A fitted model's guesses for known or invented materials:

ML-r²SCAN+rVV10 run on Co (0001) deposited on Sr-terminated SrHfO3 (101) (remark: this method failed a lab check) finished: work of interfacial separation per unit area = 1.28 J/m²
ML-r2SCAN run on Ti3TaN (Pm-3m), Ta and Ti on each other's sites, charge: 0 finished: formation energy of a close antisite pair = 0.55 eV